These calculated values have been blurred a little, so none is exact

When a complex of substitutional Zr on the Ga site and one Cl atom in place of a host O atom at nearest-neighbour separation in monoclinic Ga2O3 is calculated with approximate HSE06, the Fermi-level-dependent binding energy at the conduction band's bottom is -0.81 eV. We ran approximate r2SCAN on the Pt interstitial [+2] in SiC (3C) and found that its energy barrier for diffusion (excluding formation) (in all three dimensions) is 2.64 eV. We ran approximate HSE06 on one H atom in an interstitial position next to a single Ga vacancy in zinc-blende GaAs [F-43m] (remark: v_Ga–H_i can rearrange into a lower defect) and found that its E(0/-1) − E_VBM is -0.06 eV. When a N_O substitution beside a Hf_Al substitution in θ-Al2O3 [C2/m] is calculated with approximate HSE06, the location of ε(-1/-2) above the valence band edge is 5.73 eV. We ran approximate HSE06 on a single O vacancy and C at a site normally held by Si on neighbouring sites in α-quartz SiO2 [P3221] and found that its fixed-charge binding energy for C_Si(0) + v_O(-1) → C_Si–v_O(-1) is 1.69 eV. We ran approximate HSE06 on a Na atom occupying a Mg site next to Na at a Mg site in rock-salt MgO and found that its binding energy with pair and constituents neutral is 0.54 eV. We ran approximate HSE06 on an interstitial H atom and one Al atom in place of a host Zn atom on neighbouring sites in zinc-blende ZnS and found that its binding energy for Al_Zn(+1) + H_i(+1) → Al_Zn–H_i(+2) is -1 eV. When the Sn_Hf-Ta_Hf pair in monoclinic HfO2 [P21/c] is calculated with approximate HSE06, the binding energy (positive if they attract) (between neutral defects) is -0.34 eV. When interstitially diffusing Ru in charge state +4 in rutile TiO2 (unpaired electrons: 2) is calculated with approximate HSE06 (remark: r2SCAN's barrier changed by -0.53 eV from the smaller supercell to the larger, so it may not be converged in the cell's size), the migration barrier (within the (0 0 1) plane) is 1.81 eV. When silicon in place of one yttrium atom in C-type Y2O3 is calculated with approximate HSE06, the transition level for +1/-1 relative to the VBM is 4.72 eV. When a vacancy on the Ga sublattice paired with N at a site normally held by O at nearest-neighbour distance in InGaZnO4 [P2/m] (an ordered alloy) is calculated with approximate HSE06 (remark: v_Ga can rearrange into a lower defect), the binding energy (positive if they attract) (N_O(0) + v_Ga(-3) → N_O–v_Ga(-3)) is -0.42 eV. When a nearest-neighbor pair of sodium substituting for zinc and substitutional silver on the zinc sublattice in wurtzite ZnO [P63mc] is calculated with approximate HSE06 (remark: a level of Na_Zn may be missing), the reaction energy gain for Ag_Zn(+1) + Na_Zn(-1) → Ag_Zn–Na_Zn(0) is 0.39 eV. We ran approximate HSE06 on one La atom in place of a host Hf atom adjacent to a single C atom replacing O in HfZrO4 [Pc] (an ordered alloy) and found that its energy gain upon C_O(-2) + La_Hf(-1) → C_O–La_Hf(-3) is -0.6 eV. We ran approximate r2SCAN on interstitially diffusing Ga with charge +1 in C (diamond-cubic) and found that its migration barrier (along [0 1 1]) is 3.77 eV. When a complex of B replacing a Si atom and Ga replacing a Si atom in c-Si is calculated with approximate HSE06, the energy of the 0/-1 transition below the conduction band bottom is 1.16 eV. When the oxygen vacancy paired with the oxygen vacancy in cuprite Cu2O is calculated with approximate HSE06, the 0/-1 transition level relative to the CBM (downward) is 0.32 eV. We ran approximate HSE06 on F on O's site next to F on O's site in wurtzite BeO (remark: F_O–F_O(-3) may not be converged; F_O–F_O(-4) may not be converged; the host may rearrange around F_O–F_O(-4)) and found that its -3/-4 ionization level above the VBM is 8.78 eV. We ran approximate HSE06 on Al at a site normally held by La immediately neighbouring Al on the La sublattice in hexagonal La2O3 [P-3m1] (remark: some electrons of Al_La–Al_La(-2) may be the host's own) and found that its location of ε(0/-2) above the valence band edge is 5.2 eV. We ran approximate r2SCAN on diffusing Cr interstitials carrying total charge +1 in ZnTe [F-43m] (zinc-blende, unpaired electrons: 5) and found that its long-range migration barrier (in all three dimensions) is 0.17 eV. We ran approximate HSE06 on N on O's site next to a vacancy of O in bixbyite In2O3 [Ia-3] and found that its energy lowering upon pairing, N_O(-1) + v_O(+2) → N_O–v_O(+1) is 1.25 eV. We ran approximate HSE06 on the O_N-V_Ga complex in wurtzite GaN and found that its association energy for O_N(+1) + v_Ga(-2) → O_N–v_Ga(-1) is 2.05 eV. When Zr migration by the interstitial mechanism in GaP [F-43m] (zinc-blende, charge +1, unpaired electrons: 3) is calculated with approximate r2SCAN (remark: If the spin changes on the way, to 1 unpaired electrons, the barrier in r2SCAN could be as low as 1.49 eV; If the spin changes on the way, to 1 unpaired electrons, the barrier in HSE06 could be as low as 1.59 eV), the migration barrier (in all three dimensions) is 2.01 eV. We ran approximate HSE06 on the O_N-V_N complex in wurtzite AlN (remark: O_N–v_N(+4) may not be converged) and found that its thermodynamic charge transition level (+4/+2) from the valence band is 0.56 eV. When F on S's site next to Se on S's site in bulk 2H-MoS2 is calculated with approximate HSE06 (remark: F_S–Se_S(0) has its parts in two layers), the pair binding energy (F_S(0) + Se_S(0) → F_S–Se_S(0)) is -0.19 eV.